Rough figures, taken from calculations and perturbed at random.

If approximate r2SCAN+rVV10 with HSE06 band edges is used for Cu₃Au(111) deposited on SiC(101̄0) (4H type), the resulting electron Schottky barrier is about 1.52 eV.
What does approximate HSE06 + SOC give for the valence band offset E_v(ZnSe) − E_v(Zn₀.₃₁₂₅Mg₀.₆₈₇₅S) of the interface of ZnSe with ZnₓMg₁₋ₓS (x = 0.3125), (001) orientation, at the in-plane lattice constant of GaAs? 1.27 eV.
For a bilayer with phosphorene on top of GeI₂, the conduction band offset E_c(phosphorene) − E_c(GeI₂) at the approximate r2SCAN+rVV10 with HSE06 band edges level of theory is about -0.25 eV.
In approximate r2SCAN (Ansatz, on VASP's structure), the segregation energy E_seg from the bulk associated with the B dopant occupying Si site 1 in layer 2 of an amorphous Ti₀.₅₀(Si,Ge)0.50 contact to Si₀.₅Ge₀.₅ (1 Ge and 3 Si nearest neighbors, sample 13) is -0.02 eV.
The predicted per-defect segregation energy for a (101̄5) grain boundary in Ru with S substituted at the large-volume site, using approximate r²SCAN, is -1.54 eV.
What does approximate PBE0 give for the (+/0) charge transition level above the VBM of Hf(Zr)-Ga(Zr) in monoclinic ZrO₂ (remark: the host may rearrange around Ga_Zr–Hf_Zr(+1))? 1.07 eV.
This section concerns v(O)-C(O) in beta-Ga₂O₃ (remark: C_O–v_O(+6) may not be converged; the host may rearrange around C_O–v_O(+4); the host may rearrange around C_O–v_O(+6)), whose (6+/4+) charge transition level above the VBM in approximate r²SCAN is about 1.06 eV.
Estimated work of interfacial separation per unit area for Nb(110) deposited on Ti-ended Mn5Si3-structured Ti₅Si₃(101̄1) (approximate r2SCAN+rVV10): about 4.1 J/m2.
[approximate PBE0] The (+/0) charge transition level above the VBM for v(In) in bixbyite In₂O₃ (Ia3̄, No. 206) (remark: the host may rearrange around v_In(+1)) is about 1.17 eV.
